Task: estimate the ML-r2SCAN+rVV10, without spin-orbit coupling, averaged at 300 K, over all directions result for Cs2LaTe2Cl (P-3m1).
Answer: mean hole effective mass mh* 1.2 m_0

Q: What does ML-r2SCAN+U give for BiAl2O5 (Pbam)?
A: The effective hole mass is 4 m_0.

Task: estimate the ML-DFT-r2SCAN result for EuSrH4 (Pnma).
Answer: effective hole mass 17 m_0

Q: What does ML-DFT-r2SCAN give for Mo2O3(PO4)2 (P-3m1)?
A: The effective hole mass is 5 m_0.

Task: estimate the ML-DFT-r2SCAN result for Tm2PdO5 (C2/c).
Answer: effective hole mass 3.1 m_0

Task: estimate the ML-r2SCAN+rVV10 result for Ga₂Ge₂Se₅ (No. 33).
Answer: effective hole mass 1.1 m_0

Task: estimate the ML-r2SCAN+rVV10 result for Rb2ScHfO3N (Pmm2).
Answer: effective hole mass 1.2 m_0

Task: estimate the ML-r2SCAN+rVV10 result for C₇H₁₂AgNO₃S (No. 5).
Answer: effective hole mass 4 m_0

Task: estimate the ML-r2SCAN+rVV10 result for ordered MgTe₀.₂Se₀.₄S₀.₄ (No. 119).
Answer: effective hole mass 1.0 m_0

Q: What does ML-r2SCAN+U+rVV10 give for NiPdGaF₆ (No. 15)?
A: The effective hole mass is 11 m_0.

Task: estimate the ML-r2SCAN+U result for Mg2MnFe3Ni2C6O24 (P-1).
Answer: effective hole mass 7 m_0

Q: What does ML-r2SCAN+U+rVV10 give for Fr₂WI₆ (No. 225)?
A: The effective hole mass is 1.9 m_0.

Task: estimate the ML-r2SCAN+U result for RbBa2PuO6 (P21/c).
Answer: effective hole mass 6 m_0

Task: estimate the ML-r2SCAN+U result for Cr₄Ga₂NiGeO₁₁ (No. 15).
Answer: effective hole mass 9 m_0

Q: What does ML-r2SCAN+U give for MnGa3O6 (Ibca)?
A: The effective hole mass is 7 m_0.

Q: What does ML-r2SCAN+rVV10 give for ordered Sc₀.₂₅Al₀.₇₅N (No. 84)?
A: The effective hole mass is 2.1 m_0.

Task: estimate the ML-r2SCAN+rVV10 result for Ca₅Mg₂P₆ (No. 12).
Answer: effective hole mass 0.7 m_0

Task: estimate the ML-r2SCAN+rVV10 result for MgBe₁₂C₅N₂ (No. 119).
Answer: effective hole mass 0.7 m_0

Q: What does ML-DFT-r2SCAN give for Ca₂MgN₂ (No. 14)?
A: The effective hole mass is 2.9 m_0.

Q: What does ML-r2SCAN+rVV10 give for HfBi2Se2S4Cl13 (I4)?
A: The effective hole mass is 13 m_0.

Task: estimate the ML-DFT-r2SCAN result for Tl2RuBr2F4 (P-1).
Answer: effective hole mass 6 m_0

Task: estimate the ML-r2SCAN+U result for Sm₄GeMn₃O₁₂ (No. 2).
Answer: effective hole mass 1.4 m_0

Q: What does ML-DFT-r2SCAN give for FrUSbO₆ (No. 8)?
A: The effective hole mass is 2.7 m_0.

Q: What does ML-DFT-r2SCAN give for KMg₃(HVO₄)₂(VO₄) (No. 15)?
A: The effective hole mass is 7 m_0.

Task: estimate the ML-DFT-r2SCAN result for Al₂Ta₂O₇Cl₂ (No. 12).
Answer: effective hole mass 4 m_0

Task: estimate the ML-DFT-r2SCAN result for strontium fluorosilicate (No. 225).
Answer: effective hole mass 9 m_0

Q: What does ML-r2SCAN+rVV10 give for Ag₂PdBr₄ (No. 64)?
A: The effective hole mass is 1.3 m_0.

Q: What does ML-DFT-r2SCAN give for CaLa₂ZrSe₆ (No. 12)?
A: The effective hole mass is 0.7 m_0.

Task: estimate the ML-r2SCAN+rVV10, without spin-orbit coupling, averaged at 300 K, over all directions result for KLi₂NbSe₄ (No. 121).
Answer: mean hole effective mass mh* 1.2 m_0

Task: estimate the ML-HSE06 with spin-orbit coupling where it matters, averaged at 300 K, over all directions result for NaBe₂BO₄ (No. 121).
Answer: average hole effective mass (HSE06) 2.0 m_0

Q: What does ML-DFT-r2SCAN give for Sr3Ca8Cr3N20 (P-1)?
A: The effective hole mass is 5 m_0.

Q: What does ML-DFT-r2SCAN give for Na3InAs2 (P21/c)?
A: The effective hole mass is 0.8 m_0.